However they are worded, all statements below give machine-learned estimates of the named method's results, not calculations or measurements. Some random noise has been added.

Q: What is the ML-estimated r2SCAN+rVV10 interfacial work of separation (both surfaces relaxed, impurity retained by the one that binds it more strongly) for Si3N4(10-10) (β-silicon nitride structure) coated with Cr(110), with 7.3 atoms of O per square nanometre at the boundary (remark: this method failed its lab check)? A: 1.8 J/m².
The ML-estimated r2SCAN number for the work of separation (relaxed separated slabs minus the joined interface, per unit area, with the impurity on its preferred side) of Rh(111) on β-gallia-type Ga2O3(100) with Si at 0.61 monolayer coverage trapped beneath the film (remark: not checked against measurements) is 0.08 J/m2.
[ML-estimated r2SCAN] The bulk-to-interface segregation energy for a single Zn interstitial at the interface of Si(001) with an overlayer of Hf2Pd (relaxed from COD 1522586) (remark: an idealized interface) is -2.2 eV.
Note on Ca(111) in contact with bixbyite-type Sc2O3(110) across an interface containing an amount of H equivalent to 1.64 ML (remark: not checked against measurements): work of separation (relaxed, with the impurity staying on whichever surface gives the lower energy) with ML-estimated r2SCAN is about 1.3 J/m².
Modelling the Au(111)/rock salt-type TiN(001) junction incorporating F at a coverage of 0.83 ML (remark: not checked against measurements) with ML-estimated r2SCAN, one finds that the interfacial work of separation is about 0.3 J/m2.
The value we adopt for the ML-estimated r2SCAN bulk-to-interface segregation energy of Ni at an interstitial site at the interface of Ge(111) with an overlayer of Ru (remark: an idealized interface) is -1.4 eV.
System: the interface between Mo(110) and thortveitite-type Y2Si2O7(110) containing 7.6 atoms/nm² of Ti (remark: not checked against measurements); functional: ML-estimated r2SCAN; separation energy per unit area (after relaxation, impurity kept on the side that minimizes the energy): 1.5 J/m².
The interface segregation energy (lowest-energy interface site minus semiconductor bulk site) that ML-estimated r2SCAN assigns to an interface between V5Si3 (relaxed from COD 1539602) and SiGe(110) containing an extra F atom between lattice sites (remark: an idealized interface) is about -1.14 eV.
